Approximate values from a learned model for real and hypothetical materials (not first-principles results):

With ML-r2SCAN meta-GGA, we obtain for Sc31O16N16 (R3m, No. 160) an elastic modulus (E) of 318 GPa.

With ML-r2SCAN+rVV10, we obtain for Cu4AuGa (P4/mmm, No. 123) an unscreened plasma energy of the conduction electrons of 8.0 eV.

With ML-r2SCAN+rVV10 shifted to the HSE06 gap, we obtain for Ti5H7Cl3N2O (P21/c, No. 14) a direct absorption edge (α = 1 μm⁻¹) of 1.2 eV.

Calculations on Ba2La (Fmmm, No. 69) with ML-r2SCAN meta-GGA yield a volume-normalised absorption cross-section of a small spherical particle in water over 400–700 nm of 32 μm²/μm³.

With ML-r2SCAN meta-GGA, we obtain for Ti3Co9PdS16 (C2/m) an ε″ (interband, 0.5 eV) of 28.

Calculations on YCu5S4 (Immm) with ML-r2SCAN meta-GGA yield a position of the strongest infrared absorption band of 222 cm⁻¹.

With ML-r2SCAN meta-GGA, we obtain for Nb3In2Cu4Si14P6 (Immm, No. 71) an elastic stiffness C13 of 58 GPa.

Calculations on Ba3FeMo2Ru7O26 (P-1) with ML-r2SCAN+U yield a Curie–Weiss θ of -328 K.